1. magnesium indium cobalt oxide (Mg3InCoO6) [P2221]: ML-r²SCAN Debye temperature 637 K
2. lanthanum hafnium iron oxide (La15Hf7FeO38) [Fmmm]: ML-r²SCAN vibrational free energy (600 K) -80 meV/atom
3. radium lutetium americium oxide (Ra2LuAmO6) [Fm-3m], T/K = 300: ML-r²SCAN tunnelling percent of conductivity 4.6
4. LuSbO4 [P2/c], neutral O vacancy, O-rich: ML-r²SCAN unrelaxed formation energy 4.36 eV